1L-WSSe (S side down) in contact with Tl(0001) was studied in ML-r2SCAN+rVV10, where its unrelaxed work of separation equals 0.45 J/m².
non-crystalline Te₆₄Al₁₄Ge₁₃O₉ was studied in ML-r2SCAN+rVV10 (remark: a learned potential made the glass), where its density equals 5.09 g/cm³.
Within ML-r2SCAN, the (041) surface of Tb2Pd5Ni5 (space group Cmmm) is found to have a surface energy of 1.76 J/m².
Within ML-r2SCAN, Cs2PdIrO6 (space group P-3m1) is found to have a static dielectric constant of 9.3.